Rough figures, taken from calculations and perturbed at random

Compound	Case	Method	Remark	Result
cubic yttrium(III) oxide	Ca$_{\mathrm{Y}}$–Al$_{\mathrm{Y}}$ pair	approximate DFT-HSE06	-	E$_{bind}$ ((Al$_{\mathrm{Y}}$-Ca$_{\mathrm{Y}}$)[-] from Al$_{\mathrm{Y}}$[0] + Ca$_{\mathrm{Y}}$[-], > 0 is attractive) 0.38 eV
cubic calcium fluoride	v$_{\mathrm{F}}$–O$_{\mathrm{F}}$ pair	approximate DFT-HSE06	the host may rearrange around O_F–v_F(+2)	trap depth E$_{c}$ − E$_{t}$ (2+/+) 7.69 eV